PaCe$_{3}$K$_{3}$S$_{8}$ (10-14) (R-3m, rhombohedral), from the bulk band edges
functional: ML-HSE06
ionization potential (IP): 4.18 eV

SnCs$_{2}$I$_{2}$Br$_{4}$ (I4/mmm, tetragonal)
functional: ML-r²SCAN+rVV10
m$_{h}$*: 1.30 m_e

Ag (110)/GaS (0001) interface
functional: ML-r²SCAN+rVV10 with HSE06 band edges
remark: this method failed a lab check
electron Schottky barrier: 0.24 eV

amorphous Cr68Sn32 oxide
functional: ML-r2SCAN
remark: a learned potential made the glass
total dielectric constant (electronic + ionic): 11.5

SrO$_{2}$ (001)/InNbO$_{4}$ (110) interface, coincidence cell 2
functional: ML-r²SCAN+rVV10
remark: this method failed a lab check
interfacial work of separation: 0.77 J m-2

GeSnO$_{4}$ (100) (I4$_{1}$md, tetragonal), from the bulk band edges
functional: ML-HSE06
ionization potential (IP): 9.06 eV

Mn$_{6}$H$_{4}$ZnN$_{2}$O$_{5}$ (P2/c, monoclinic)
functional: ML-r²SCAN+rVV10
rigidity modulus: 36.2 GPa

non-crystalline (Al$_{2}$O$_{3}$)$_{0.361}$(La$_{2}$O$_{3}$)$_{0.279}$(HfO$_{2}$)$_{0.361}$
functional: ML-r²SCAN+rVV10
remark: a learned potential made the glass
E$_{form}$: -3.55 eV/atom

amorphous B54Sr46 oxide
functional: ML-r²SCAN+rVV10
remark: a learned potential made the glass
density: 3.58 g/cc

In$_{5}$As$_{3}$S$_{3}$ (111) (Pmm2, orthorhombic)
functional: ML-r²SCAN+rVV10
surface energy σ: 0.66 J m-2

CsNaH2 (P63), (11-20) surface
functional: ML-r2SCAN
ionization potential (IP): 3.72 eV

Mg12AgSn4Rh (P-62m), (21-30) surface
functional: an ML model of the study of adsorption in HSE06 (starting from r²SCAN's structures)
adsorption energy E$_{ads}$ of OH calculated with the HSE06 hybrid functional: -1.75 eV